compound, symmetry, case, theory, remark, result
hexagonal BaCrMn2O6, No. 194, -, ML-HSE, -, sub-bandgap reflectance 0.145
monoclinic Zn3MnF8, No. 8, -, ML-r²SCAN+U, -, estimated hydrostatic deformation potential of the gap (dE_g/dlnV) 1.23 eV
tetragonal Mn6CrNi10Sn3, No. 140, -, ML-r²SCAN, -, bare intraband plasma frequency ħω_p 4.71 eV
monoclinic Hf(CN2)Br, No. 11, -, ML-r²SCAN shifted to the HSE06 gap, -, birefringence in the long-wavelength limit 0.49
Si28.5Al6Ca5.6O35.9N23.9 glass, -, -, ML-r²SCAN+rVV10, a learned potential made the glass, average nearest-neighbor bond length 1.861 angstrom
rhombohedral Mg5Al2Hf3, No. 166, -, ML-r²SCAN+rVV10, -, atomisation energy per atom 3.77 eV atom⁻¹
rhombohedral MgScMnAgTe4, No. 160, -, ML-r²SCAN, -, T_MF 95 K
orthorhombic Rb3MoP3, No. 63, -, ML-r²SCAN + spin-orbit coupling, -, valence-band spin-splitting coefficient α 0.0000 eV Å
tetragonal Ba3In2O6, No. 139, -, ML-r²SCAN, -, mean phonon frequency 234 cm⁻¹
Pt2SnVSe6, Pnnm, -, ML-r²SCAN+rVV10, -, dip reflectance 39.0 %
orthorhombic Li7Mg3Al2Ag2, No. 65, -, ML-r²SCAN, -, R(650 nm) 66.3 %
tetragonal BiNiSbO6, No. 102, temperature: 300 K, ML-r²SCAN+U, -, ρc_v 2.66 MJ/(m³ K)
Ac2Np2UGe2Se3S7, P-42m, -, ML-r²SCAN+rVV10, -, electron density-of-states effective mass 4.2 m_0
InAs0.8125Sb0.1875/AlAs0.8125Sb0.1875 on InAs(110), -, -, ML-HSE06 + spin-orbit coupling, -, estimated E_g(AlAs0.8125Sb0.1875) 1.13 eV
monoclinic KNiH3, No. 8, -, ML-r²SCAN+U and HSE06, -, sum of IR intensities 4529 km/mol
monoclinic ferric arsenate, No. 14, -, "ML-HSE06, on the structure from r²SCAN+rVV10, of the electrons alone, at long wavelengths", -, n 1.92
tetragonal Nb2Zn4CoW, No. 111, -, ML-r²SCAN, -, solar absorptivity of the opaque material 42.7 %
orthorhombic V6MnIr, No. 38, -, ML-r²SCAN, -, spontaneous magnetization 0.046 T
monoclinic BaMgSnTe3, No. 11, -, ML-r²SCAN+rVV10, -, estimated direct-gap volume deformation potential a_V 1.85 eV
trigonal Y4TaGa3, No. 164, -, ML-r²SCAN, -, imaginary part of the interband dielectric function at 1.5 eV 24.2
BaCeCsTe3, Cmcm, -, ML-r²SCAN+rVV10, -, density-of-states mass m_d* for holes 24.1 m_0
triclinic C14H14ClNS2, No. 2, -, ML-r²SCAN+rVV10 shifted to the HSE06 gap, -, estimated onset–gap separation (E_onset − E_gap) 0.056 eV
tetragonal Sm2Be2SnO7, No. 113, -, ML-r²SCAN, -, magnitude of the piezoelectric charge constant under hydrostatic pressure 0.01 pC/N
ScRh2GaSi, P4/nmm, -, ML-r²SCAN, -, Pugh's ratio B/G 4.11